These calculated values have been blurred a little, so none is exact

- C in Fd-3m, P on C's site next to interstitial C: approximate HSE06 binding energy (positive if they attract) (P_C(+1) + C_i(+1) → P_C–C_i(+2)) -0.3 eV
- rock-salt MgO in Fm-3m, no. 225, diffusion of the S(O)-V(O) complex, doubly positive: approximate r2SCAN migration barrier (in all three dimensions) 2.33 eV
- zircon-type HfO4Si, oxygen divacancy (V(O)–V(O)): approximate HSE06 transition level above valence band (-2/-3) 6.21 eV
- zinc-blende SeZn in F-43m, no. 216, Ti interstitial migration, singly positive, unpaired electrons: 3: approximate r2SCAN (remark: The search reached its limit of time before it had tried every likely hop, so a lower path is likelier than usual; If the spin changes on the way, to 1 unpaired electrons, the barrier in r2SCAN could be as low as 1.28 eV) migration barrier (in all three dimensions) 1.24 eV
- beta-N4Si3, substitutional C on the N site adjacent to an O interstitial (C(N)–O(i)): approximate HSE06 binding energy (positive if they attract) (C_N(0) + O_i(0) → C_N–O_i(0)) 1.82 eV
- monoclinic HfO2 in P21/c, no. 14, substitutional In on the Hf site adjacent to a Li interstitial (In(Hf)–Li(i)): approximate HSE06 transition level above valence band (+1/0) 0.69 eV
- zinc-blende SiGe in F-43m, vacancy of Ge next to interstitial F, an ordered alloy: approximate HSE06 (remark: v_Ge–F_i can rearrange into a lower defect; v_Ge(0) can rearrange into a lower defect; F_i can rearrange into a lower defect) binding energy (positive if they attract) (v_Ge(0) + F_i(-1) → v_Ge–F_i(-1)) 3.14 eV
- zircon-type O4SiZr in I41/amd, no. 141, Ga interstitial migration, singly positive: approximate r2SCAN migration barrier (along [0 0 1]) 0.24 eV
- wurtzite BeO in P63mc, no. 186, Ge interstitial migration, net charge 0: approximate r2SCAN migration barrier (within the (0 0 1) plane) 0.88 eV
- hexagonal La2O3 in P-3m1, Al on La's site next to Si on La's site: approximate HSE06 transition level above valence band (+1/-1) 4.8 eV
- molybdenite (MoS2) in P63/mmc, no. 194, substitutional F on the S site adjacent to substitutional P on the S site (F(S)–P(S)): approximate HSE06 binding energy (positive if they attract) (Fermi level at mid-gap) 0.69 eV
- 4H-CSi, substitutional Sc on the Si site adjacent to substitutional Ti on the Si site (Sc(Si)–Ti(Si)): approximate HSE06 binding energy (positive if they attract) (Sc_Si(-1) + Ti_Si(0) → Sc_Si–Ti_Si(-1)) 0.16 eV
- monoclinic O2Zr, substitutional Sc on the Zr site adjacent to a H interstitial (Sc(Zr)–H(i)): approximate HSE06 binding energy (positive if they attract) (Sc_Zr(-1) + H_i(-1) → Sc_Zr–H_i(-2)) -0.13 eV
- wurtzite AlN in P63mc, no. 186, substitutional Mg on the Al site adjacent to a N-site vacancy (Mg(Al)–V(N)): approximate HSE06 binding energy (positive if they attract) (Mg_Al(-1) + v_N(+2) → Mg_Al–v_N(+1)) 1.91 eV
- GaInO4Zn in P2/m, no. 10, substitutional Sn on the Ga site adjacent to a F interstitial (Sn(Ga)–F(i)), compositionally ordered alloy: approximate HSE06 (remark: F_i can rearrange into a lower defect) binding energy (positive if they attract) (Sn_Ga(+1) + F_i(0) → Sn_Ga–F_i(+1)) 0.48 eV
- HfO4Zr in Pc, no. 7, substitutional Si on the Hf site adjacent to interstitial O (Si(Hf)–O(i)), compositionally ordered alloy: approximate HSE06 (remark: some electrons of Si_Hf–O_i(-4) may be the host's own; Si_Hf–O_i(-4) may not be converged) transition level above valence band (-2/-4) 5.47 eV
- rutile GeO2 in P42/mnm, no. 136, substitutional N on the O site adjacent to substitutional N on the O site (N(O)–N(O)): approximate HSE06 binding energy (positive if they attract) (Fermi level at the conduction band's bottom) 0.02 eV
- h-BN in P63/mmc, no. 194, B antisite on the N site adjacent to a N-site vacancy (B(N)–V(N)): approximate HSE06 (remark: B_N–v_N(-1) has rearranged away from the named sites) transition level above valence band (0/-1) 3.47 eV
- WS2 in P63/mmc, Ti migration by the interstitial mechanism, bulk 2H, charge +1, unpaired electrons: 3: approximate r2SCAN migration barrier (within the (0 0 1) plane) 0.81 eV
- quartz (O2Si) in P3221, no. 154, substitutional Mg on the Si site adjacent to substitutional Sn on the Si site (Mg(Si)–Sn(Si)): approximate HSE06 (remark: the host may rearrange around Mg_Si–Sn_Si(0)) transition level above valence band (0/-1) 3.39 eV
- alpha-Al2O3 in R-3c, no. 167, substitutional Hf on the Al site adjacent to substitutional Mg on the Al site (Hf(Al)–Mg(Al)): approximate HSE06 transition level above valence band (+1/0) 0.24 eV
- rock-salt CTi in Fm-3m, no. 225, vacancy-mediated vanadium diffusion on the Ti sublattice: approximate r2SCAN (remark: The search reached its limit of time before it had tried every likely hop, so a lower path is likelier than usual; The C atoms round a vacancy of Ti can bond to each other in many ways, of which a search meets only some) migration barrier (in all three dimensions) 4.59 eV
- diamond-cubic Ge in Fd-3m, no. 227, substitutional C adjacent to a F interstitial (C(Ge)–F(i)): approximate HSE06 binding energy (positive if they attract) (between neutral defects) -0.38 eV
- rhombohedral AlLaO3 in R-3c, no. 167, Si interstitial migration, net charge 0: approximate HSE06 (remark: r2SCAN's barrier changed by -0.34 eV from the smaller supercell to the larger, so it may not be converged in the cell's size) migration barrier (in all three dimensions) 1.1 eV